# Surrogate-model predictions for materials that may not exist (not calculations)

Ti-Ru-Pd compound TiRu5Pd4 (P4/mmm) | ML-r2SCAN | absorption of a small sphere in water (400 to 700 nm) 8.36 μm²/μm³
KSn2F5 (I4/mcm) | ML-r2SCAN+rVV10 | estimated least direct gap with spin-orbit coupling 3.89 eV
Ta-Nb-Ag-Au compound Ta14Nb2Ag7Au (P21/m) | ML-r2SCAN | isochoric specific heat at 298 K 0.156 J/(g K)
NH4B3O5 (C2/c) | ML-r2SCAN | vibrational free energy (1000 K) 43 meV/atom